{"compound": "KBa3Pb3Cl13", "space_group": "P-1", "method": "ML-r2SCAN meta-GGA", "estimated E_gap [eV]": 4.35}
{"compound": "Co5Ga4Al", "space_group": "P4/mmm", "method": "ML-r2SCAN meta-GGA", "estimated E_gap [eV]": 0.00}
{"compound": "LaOF (101) [P4/nmm] on Ge (100) [Fd-3m], lattice match 3", "method": "ML-r²SCAN+rVV10", "remark": "this method failed a lab check", "work of separation W_sep [J/m²]": 0.89}
{"compound": "GaSb/InAlP (In content 75%) interface on a (001) InAs substrate", "method": "ML-HSE06 + SOC", "remark": "this method failed a lab check", "conduction band discontinuity ΔEc (positive if higher in In0.75Al0.25P) [eV]": -0.21}
{"compound": "LaMn2Ge2Te", "space_group": "P4/mmm", "method": "ML-r2SCAN meta-GGA", "estimated E_gap [eV]": 0.00}
{"compound": "Fe2HfSi", "space_group": "Fm-3m", "method": "ML-r2SCAN meta-GGA", "incompressibility [GPa]": 239}
{"compound": "AlGaN (Al content 50%)/In0.25Al0.3125Ga0.4375N interface on a (0001) In0.125Ga0.875N substrate", "method": "ML-HSE06 + SOC", "remark": "this method failed a lab check", "conduction band discontinuity ΔEc (positive if higher in In0.25Al0.3125Ga0.4375N) [eV]": -0.80}
{"compound": "a-Al16Si14.1La7.1O62.8", "method": "ML-r2SCAN meta-GGA", "remark": "a learned potential made the glass", "formation energy E_f [eV per atom]": -3.18}